Estimates, from a fitted model

Columns: ML-estimated thermal conductivity λ [W/(m K)]; ML-estimated heat of formation [eV/atom]; ML-estimated Youngs modulus [GPa]; ML-estimated isotropic shear modulus [GPa]; ML-estimated volume per atom [Å³]
BiAgRb2F6 = 0.66, -2.35, 36.6, 14.0, 19.26
Mn2Si3 = 8.0, -0.29, 295, 120, 12.08
NaFeAs0.5Sn0.5 = 2.56, -0.25, 63, 24.2, 20.1
SBr4 (C2/c) = 1.01, -0.13, 12.5, 4.79, 32.6
SnLaO3F = 3.47, -3.06, 138, 53, 14.23
PbBiZnS3F = 0.72, -0.94, 62, 24.5, 21.8
As4Se10 = 1.33, -0.08, 24.8, 10.1, 27.0
PdV2O6 = 7.4, -1.95, 90, 35.5, 11.87
WZn2Co4O11 = 3.84, -1.60, 197, 74, 9.94
Cd0.09Zn0.91Te = 4.95, -0.59, 58, 22.2, 28.5
Sr(HO)2 = 8.1, -2.01, 48.4, 19.6, 11.96
ReNF4 = 1.73, -1.70, 25.1, 10.1, 15.04
AgZr2PrO6 = 1.52, -3.21, 178, 70, 13.55
NbLiSb = 11.9, -0.46, 108, 42.5, 18.65
Bi9In6Li11 = 22.4, -0.39, 35.5, 14.2, 24.2
Co2Ag = 57, 0.21, 145, 53, 13.17